Compound & Space group & Case & Functional & Result \\
\hline
Li$_6$BrNCl$_2$ & #186 & (10$\bar{1}$0) face & ML-r2SCAN & ionization energy 4.1 eV \\
monolayer ZrS$_3$/ZrC(100) & - & - & ML-r2SCAN+rVV10 & unrelaxed interfacial cleavage energy 0.6 J m⁻² \\